Within ML-r²SCAN+rVV10, a film of cubic BaZrO3 (100) on cubic Ag3PO4 (100) (remark: this method failed a lab check) is found to have a work of separation per unit area of 1.39 J/m2.

a film of cubic NaCl (100) on pyrite-type PdAs2 (100) was studied in ML-r²SCAN+rVV10 (remark: this method failed a lab check), where its work of separation per unit area equals 0.31 J/m2.

Within ML-r²SCAN+rVV10, a film of orthorhombic Nb2C (100) on cubic PbSe (100) (remark: this method failed a lab check) is found to have a work of separation per unit area of 2.30 J/m2.

a film of orthorhombic CaMnO3 (010) on tetragonal CuMnAs (001) was studied in ML-r²SCAN+rVV10 (remark: this method failed a lab check), where its work of separation per unit area equals 3.52 J/m2.

a film of cubic NbO (100) on tetragonal FeF2 (110) was studied in ML-r²SCAN+rVV10 (remark: this method failed a lab check), where its work of separation per unit area equals 2.34 J/m2.

a film of fluorite-type NiSi2 (111) on rock-salt TbTe (100) was studied in ML-r²SCAN+rVV10 (remark: this method failed a lab check), where its work of separation per unit area equals 1.45 J/m2.

Within ML-r²SCAN+rVV10, a film of orthorhombic YGe3 (010) on orthorhombic AlInN2 (010) [wurtzite (10-10)] (remark: this method failed a lab check) is found to have a work of separation per unit area of 2.55 J/m2.

a film of trigonal Ge2As2Te5 (0001) on monoclinic Nb2Se (001) was studied in ML-r²SCAN+rVV10 (remark: this method failed a lab check), where its work of separation per unit area equals 0.64 J/m2.

a film of hexagonal MoS2 (0001) on chalcopyrite CuAlTe2 (001) was studied in ML-r²SCAN+rVV10 (remark: this method failed a lab check), where its work of separation per unit area equals 0.15 J/m2.

a film of cubic Sc3InN (100) on hexagonal La (0001) was studied in ML-r²SCAN+rVV10 (remark: this method failed a lab check), where its work of separation per unit area equals 2.00 J/m2.

a film of hexagonal Hf (0001) on α-Mg3Sb2 (0001) was studied in ML-r²SCAN+rVV10 (remark: this method failed a lab check), where its work of separation per unit area equals 1.95 J/m2.

a film of α-Ti3SiC2 (0001) on B27-TiB (210) was studied in ML-r²SCAN+rVV10 (remark: this method failed a lab check), where its work of separation per unit area equals 4.76 J/m2.

P63/mmc Os(0001) on P4/nmm LaCuOS(001) was studied in ML-r²SCAN+rVV10 (remark: this method failed a lab check), where its work of separation per unit area equals 2.30 J/m2.

Within ML-r²SCAN+rVV10, a film of orthorhombic Cr3C2 (001) on cubic ScN (100) (remark: this method failed a lab check) is found to have a work of separation per unit area of 2.45 J/m2.

a film of hexagonal Mg (0001) on trigonal ZrSe2 (0001) was studied in ML-r²SCAN+rVV10 (remark: this method failed a lab check), where its work of separation per unit area equals 0.71 J/m2.

P63/m Nb3Se4(10-10) on Pm-3m BaZrO3(100) was studied in ML-r²SCAN+rVV10 (remark: this method failed a lab check), where its work of separation per unit area equals 1.30 J/m2.

P21/m HfSe3(001) on Fm-3m Cu(100) was studied in ML-r²SCAN+rVV10 (remark: this method failed a lab check), where its work of separation per unit area equals 1.29 J/m2.

R-3m Sb2Te3(0001) on C2/m MnPS3(001) was studied in ML-r²SCAN+rVV10 (remark: this method failed a lab check), where its work of separation per unit area equals 0.24 J/m2.

a film of HfO2 (001) [Pbca] on cubic Dy2O3 (110) was studied in ML-r²SCAN+rVV10 (remark: this method failed a lab check), where its work of separation per unit area equals 2.21 J/m2.

Within ML-r²SCAN+rVV10, R-3m BaGeF6(10-10) on Pnma NiGe(001) (remark: this method failed a lab check) is found to have a work of separation per unit area of 0.40 J/m2.

Within ML-r²SCAN+rVV10, a film of bcc K (111) on rhombohedral La4Ti3O12 (0001) (remark: this method failed a lab check) is found to have a work of separation per unit area of 0.74 J/m2.

a film of tetragonal Sn (101) on tetragonal MoO2 (101) was studied in ML-r²SCAN+rVV10 (remark: this method failed a lab check), where its work of separation per unit area equals 1.21 J/m2.

Within ML-r²SCAN+rVV10, a film of cubic RuAl (100) on orthorhombic AlInN2 (010) [wurtzite (10-10)] (remark: this method failed a lab check) is found to have a work of separation per unit area of 3.20 J/m2.

Within ML-r²SCAN+rVV10, P63/mmc TaS2(0001) on Fd-3m ZnGa2O4(110) (remark: this method failed a lab check) is found to have a work of separation per unit area of 0.40 J/m2.